Estimated by a model fitted to DFT

{"formula": "Fm-3m LaMg3(111) on Pm-3m ZrRu(110)", "xc": "surrogate r2SCAN+rVV10", "work of separation [J/m²]": 2.58}
{"formula": "copper monotelluride (001) (Pmmn)/TiAlN2(001) (P4/mmm) [rock salt (100)] stack", "xc": "surrogate r2SCAN+rVV10", "work of separation [J/m²]": 1.17}
{"formula": "Nb3Au(100) (Pm-3n)/AlInN2(110) (Pmc21) [wurtzite (10-10)] stack", "xc": "surrogate r2SCAN+rVV10", "remark": "this method failed a lab check: work of separation", "work of separation [J/m²]": 3.31}
{"formula": "tantalum ditelluride (20-1) (C2/m)/lead selenide (110) (Fm-3m) stack", "xc": "surrogate r2SCAN+rVV10", "remark": "this method failed a lab check: work of separation", "work of separation [J/m²]": 0.44}
{"formula": "lead(111) (Fm-3m)/magnesium metavanadate (001) (C2/m) stack", "xc": "surrogate r2SCAN+rVV10", "remark": "this method failed a lab check: work of separation", "work of separation [J/m²]": 0.4}
{"formula": "dicobalt boride (110) (I4/mcm)/holmium monotelluride (100) (Fm-3m) stack", "xc": "surrogate r2SCAN+rVV10", "work of separation [J/m²]": 2.54}
{"formula": "TbHg(111) (Pm-3m)/Hf3Te2(001) (I4/mmm) stack", "xc": "surrogate r2SCAN+rVV10", "work of separation [J/m²]": 1.22}
{"formula": "Cu3Al(100) (Pmmn)/indium(I) iodide (001) (Cmcm) stack", "xc": "surrogate r2SCAN+rVV10", "remark": "this method failed a lab check: work of separation", "work of separation [J/m²]": 0.75}
{"formula": "Ga(010) on ZnO(11−20) (wurtzite structure)", "xc": "surrogate r2SCAN+rVV10", "remark": "this method failed a lab check: a work of adhesion's change between two substrates", "work of separation [J/m²]": 1.38}
{"formula": "Pt2Ge(10-10) (P-62m)/titanium monoboride (210) (Pnma) stack", "xc": "surrogate r2SCAN+rVV10", "work of separation [J/m²]": 4.27}
{"formula": "CoPt(100) (P4/mmm)/iridium oxide (110) (P42/mnm) stack", "xc": "surrogate r2SCAN+rVV10", "work of separation [J/m²]": 2.71}
{"formula": "neodymium monoselenide (100) (Fm-3m)/palladium(111) (Fm-3m) stack", "xc": "surrogate r2SCAN+rVV10", "work of separation [J/m²]": 2.86}
{"formula": "VNi3(112) (I4/mmm)/ZrPtGe(001) (Pnma) stack", "xc": "surrogate r2SCAN+rVV10", "work of separation [J/m²]": 3.88}
{"formula": "nickel antimonide (10-10) (P63/mmc)/HoMg(100) (Pm-3m) stack", "xc": "surrogate r2SCAN+rVV10", "work of separation [J/m²]": 2.84}
{"formula": "tungsten disilicide (001) (I4/mmm)/thallium iodide (010) (Cmcm) stack", "xc": "surrogate r2SCAN+rVV10", "remark": "this method failed a lab check: work of separation", "work of separation [J/m²]": 0.63}
{"formula": "Cmcm ZrSi2(021) on P42/mnm MoO2(100)", "xc": "surrogate r2SCAN+rVV10", "work of separation [J/m²]": 1.78}